# Surrogate-model predictions for real and hypothetical materials

When CsYS2 [R-3m] is calculated with ML-r2SCAN+rVV10, the effective hole mass is 0.97 m0.
When C6H6Pt2O4Ga2 [P-1] is calculated with ML-r2SCAN+rVV10, the effective hole mass is 2.78 m0.